Formula  Symmetry  Theory  Shear modulus [GPa]
Hf₂PtAl₃  P6₃/mmc  ML-r²SCAN  100